Sc2Zn4Al3 (Cmce), (100) surface by ML-r2SCAN => energy of hydrogen adsorption with the regularized-restored SCAN (r²SCAN) functional -0.59 eV
(102) Cs₂BaTiSe₅ surface (Pnma) by ML-RPBE => RPBE-calculated hydrogen adsorption energy ΔE_H* 0.31 eV
Zr5RuFe2 (I4/mcm), (100) surface by ML-r2SCAN => energy of hydrogen adsorption with the regularized-restored SCAN (r²SCAN) functional -1.04 eV
Cr2W2N3 (P-3m1), (10-12) surface by an ML model of the study of adsorption in HSE06 (starting from r²SCAN's structures) => HSE06 adsorption energy of H₂O -0.88 eV
(100) Li₂Sn₂S₃ surface (C2/m) by an ML model of the study of adsorption in HSE06 (starting from r²SCAN's structures) => HSE06 adsorption energy of CH₃ 1.57 eV
(001) CoPt surface (Pmma) by ML-RPBE => RPBE-calculated hydrogen adsorption energy ΔE_H* -0.31 eV
(001) Nb₃FeCo₄Sb₂ surface (I4/mmm) by ML-r2SCAN => energy of hydrogen adsorption with the regularized-restored SCAN (r²SCAN) functional 0.08 eV
(40-3) MnCr₂N₃ surface (C2/m) by ML-RPBE => RPBE-calculated adsorption energy E_ads for CO -0.58 eV
Sr2Cu (Pnma), (100) surface by ML-r2SCAN => r²SCAN adsorption energy of CH₃ 0.13 eV
In3O4 (Fd-3m), (111) surface by ML-r2SCAN => energy of oxygen adsorption with the regularized-restored SCAN (r²SCAN) functional 1.32 eV
(112) Sn₂Au₃ surface (I4/mmm) by ML-RPBE => RPBE-calculated adsorption energy E_ads for CO -0.08 eV
(001) La₁₀BeGa₉O₃₀ surface (P-1) by ML-RPBE => RPBE-calculated oxygen adsorption energy ΔE_O* 2.49 eV
(10-12) RhSn surface (P6₃/mmc) by an ML model of the study of adsorption in HSE06+D4 (starting from r²SCAN's structures) => ΔE_ads(CO) at the HSE06-D4 level -1.92 eV
(110) YCrGeO₅ surface (Pbam) by ML-RPBE => RPBE-calculated oxygen adsorption energy ΔE_O* 0.87 eV
(0001) Au₅F surface (P-3m1) by ML-BEEF-vdW, on RPBE's structures => H adsorption energy (BEEF-vdW) -0.23 eV
(001) Ca₃FeAs₂Ir₉ surface (I4/mmm) by ML-r2SCAN => energy of fluorine adsorption with the regularized-restored SCAN (r²SCAN) functional -1.57 eV
(010) Si₄GeB₄Sb surface (Cm) by ML-RPBE => RPBE-calculated adsorption energy E_ads for NH -0.57 eV
(100) Lu₂Nb₂Pb surface (P4/mbm) by an ML model of the study of adsorption in HSE06+D4 (starting from r²SCAN's structures) => ΔE_ads(CO) at the HSE06-D4 level -3.24 eV
(110) La₂W₂Si₂C surface (C2/m) by ML-BEEF-vdW, on RPBE's structures => Cl adsorption energy (BEEF-vdW) -2.48 eV
(0001) HfNb₃In₂C₂ surface (P3m1) by ML-RPBE => RPBE-calculated oxygen adsorption energy ΔE_O* -2.73 eV
(110) Ga₂GeTe surface (I-42d) by ML-RPBE => RPBE-calculated nitrogen adsorption energy ΔE_N* 1.01 eV
(11-20) Ni₁₇O₁₆ surface (R3m) by ML-RPBE => RPBE-calculated nitrogen adsorption energy ΔE_N* 0.64 eV
(100) Pd₈SnGe₂ surface (C2/m) by ML-RPBE => RPBE-calculated hydrogen adsorption energy ΔE_H* -0.04 eV
(100) TiCuSi surface (F-43m) by ML-r2SCAN => energy of hydrogen adsorption with the regularized-restored SCAN (r²SCAN) functional -0.54 eV
(111) NbTi surface (Cmcm) by ML-r2SCAN => energy of oxygen adsorption with the regularized-restored SCAN (r²SCAN) functional -3.26 eV
(0001) TlYTe₂ surface (R-3m) by ML-RPBE => RPBE-calculated carbon adsorption energy ΔE_C* 4.80 eV
(001) LiSn₃In surface (Cmcm) by ML-RPBE => RPBE-calculated oxygen adsorption energy ΔE_O* 0.09 eV
(110) Ni₁₅PdBi₁₅ surface (P-4) by ML-RPBE => RPBE-calculated oxygen adsorption energy ΔE_O* 0.93 eV
(103) Pt₂CuH₂ surface (I4/mmm) by ML-RPBE => RPBE-calculated sulfur adsorption energy ΔE_S* -1.00 eV
(110) NiAlAs surface (F-43m) by an ML model of the study of adsorption in HSE06+D4 (starting from r²SCAN's structures) => H* adsorption energy ΔE_ads (hybrid DFT, HSE06+D4) -0.46 eV
(010) FePdB surface (Cmcm) by an ML model of the study of adsorption in HSE06 (starting from r²SCAN+rVV10's structures) => E_ads(S) from HSE06 -1.15 eV
(010) MgBe₂Te₃ surface (Cmc2₁) by an ML model of the study of adsorption in HSE06+D4 (starting from r²SCAN+rVV10's structures) => ΔE_ads(CO) at the HSE06-D4 level -0.80 eV